Predictions of a model fitted to DFT for materials that may not exist:

When Ba2GaWO6 (R-3m) (at 300 K) is calculated with ML-r2SCAN+U, the median lifetime (heat carriers) is 8 ps.

When C10H18 (P2_1/c) (at 300 K) is calculated with ML-r2SCAN meta-GGA, the median lifetime (heat carriers) is 4 ps.